Machine-learning estimates, not calculations

[surrogate HSE06] crystalline InGaZnO4, with Ga and Zn ordered in rows, Hf_In-Sc_In pair: binding energy (positive if they attract) (Hf_In(+1) + Sc_In(0) → Hf_In–Sc_In(+1)) = 0.14 eV